Estimates for ideal, clean interfaces

According to estimated r2SCAN+rVV10, Bi (0001) on molybdite-type MoO3 (100) (remark: this method failed a lab check: a work of adhesion's change between two substrates) has a work of separation W_sep of 0.52 J m-2.
According to estimated r2SCAN+rVV10, Ir (111) on TaN (10−11) (ε-TaN type) (remark: this method has passed no lab check, and failed one on pairs that react) has a work of separation W_sep of 3.82 J m-2.
At the estimated r2SCAN+rVV10 level, a film of Fe2B (101) on PtSb (10-10) shows a work of separation W_sep of 2.13 J m-2.
At the estimated r2SCAN+rVV10 level, a film of Pb2ZrTiO6 (110) [perovskite (100)] on AlInP2 (100) [zincblende (110)] shows a work of separation W_sep of 1.41 J m-2.
At the estimated r2SCAN+rVV10 level, a film of ScRh3 (100) on InAs (100) (remark: this method failed a lab check: work of separation) shows a work of separation W_sep of 3.46 J m-2.
At the estimated r2SCAN+rVV10 level, P-6m2 TaN(10-11) on P31c Si3N4(10-10) (remark: this method failed a lab check: work of separation) shows a work of separation W_sep of 3.6 J m-2.
At the estimated r2SCAN+rVV10 level, Os (0001) on X2 oxyorthosilicate-type Y2SiO5 (−111) (remark: this method failed a lab check: a work of adhesion's change between two substrates) shows a work of separation W_sep of 1.3 J m-2.
According to estimated r2SCAN+rVV10, a film of SbI3 (01-12) on MgTe (11-20) has a work of separation W_sep of 0.39 J m-2.
According to estimated r2SCAN+rVV10, Re(0001) on TaN-ended Ta2N(10−11) (ε-Fe2N structure) (remark: this method has passed no lab check, and failed one on pairs that react) has a work of separation W_sep of 3.67 J m-2.
At the estimated r2SCAN+rVV10 level, a film of SrHg (111) on ScF3 (110) (remark: this method failed a lab check: work of separation) shows a work of separation W_sep of 0.7 J m-2.
At the estimated r2SCAN+rVV10 level, a film of CrO2 (101) on Ag (111) shows a work of separation W_sep of 1.5 J m-2.
At the estimated r2SCAN+rVV10 level, a film of BaBr2 (100) on KBr (100) shows a work of separation W_sep of 0.24 J m-2.
According to estimated r2SCAN+rVV10, a film of ZrRh3 (111) on TmAu (111) has a work of separation W_sep of 3.3 J m-2.
At the estimated r2SCAN+rVV10 level, a film of PtS (100) on YVO4 (100) shows a work of separation W_sep of 0.57 J m-2.
According to estimated r2SCAN+rVV10, a film of ScNi2 (111) on BaMg2Sb2 (0001) (remark: this method failed a lab check: work of separation) has a work of separation W_sep of 2.35 J m-2.
According to estimated r2SCAN+rVV10, Pm-3m CuAu3(100) on P42/mnm MgF2(110) (remark: this method failed a lab check: work of separation) has a work of separation W_sep of 0.55 J m-2.
At the estimated r2SCAN+rVV10 level, a film of HfB2 (0001) on Re (10-10) shows a work of separation W_sep of 5.41 J m-2.
According to estimated r2SCAN+rVV10, I-42d ZnSnSb2(110) on P-31m SrSb2O6(10-11) has a work of separation W_sep of 0.83 J m-2.
According to estimated r2SCAN+rVV10, a film of IrGe (101) on CaMg2Bi2 (0001) (remark: this method failed a lab check: work of separation) has a work of separation W_sep of 1.61 J m-2.
According to estimated r2SCAN+rVV10, R-3m RbLaSe2(10-14) on R-3c GaBO3(10-11) has a work of separation W_sep of 1.11 J m-2.
According to estimated r2SCAN+rVV10, P6/mmm FeSn(10-10) on Cmcm NbB(010) has a work of separation W_sep of 3.16 J m-2.
At the estimated r2SCAN+rVV10 level, a film of HoTl (111) on NbPd3 (001) shows a work of separation W_sep of 3.3 J m-2.
At the estimated r2SCAN+rVV10 level, Pnma Ir2Si(010) on Cmcm HfSi2(010) shows a work of separation W_sep of 4.76 J m-2.
According to estimated r2SCAN+rVV10, Fdd2 Y3Ge5(011) on Pnnm RuSb2(010) (remark: this method failed a lab check: work of separation) has a work of separation W_sep of 1.55 J m-2.
At the estimated r2SCAN+rVV10 level, a film of IrO2 (110) on V3Si (110) shows a work of separation W_sep of 5.34 J m-2.
According to estimated r2SCAN+rVV10, a film of TiSi2 (021) (Cmcm) on MnIr (112) has a work of separation W_sep of 4.01 J m-2.
At the estimated r2SCAN+rVV10 level, a film of NaInS2 (10-14) on CuInS2 (110) shows a work of separation W_sep of 0.6 J m-2.
At the estimated r2SCAN+rVV10 level, Pm-3m YZn(100) on Fm-3m TbN(100) (remark: this method failed a lab check: work of separation) shows a work of separation W_sep of 2.63 J m-2.
According to estimated r2SCAN+rVV10, a film of YGa2 (10-11) on ScB2 (0001) has a work of separation W_sep of 3.52 J m-2.
According to estimated r2SCAN+rVV10, Fm-3m NbC(100) on Fd-3m LaMg2(111) has a work of separation W_sep of 2.08 J m-2.
At the estimated r2SCAN+rVV10 level, a film of HfSe3 (001) on TlF (100) shows a work of separation W_sep of 0.28 J m-2.
At the estimated r2SCAN+rVV10 level, a film of TiAl (101) on AuSn (0001) shows a work of separation W_sep of 2.71 J m-2.